Estimates for ideal, clean interfaces

estimated r2SCAN+rVV10 predicts that an orthorhombic SrCaGe (100)/rhombohedral KNdTe$_2$ (10$\bar{1}$4) junction has a work of separation of 0.71 J/m^2.

estimated r2SCAN+rVV10 gives a rutile IrO$_2$ (101)/C15 YPt$_2$ (111) junction a work of separation of 4.63 J/m^2.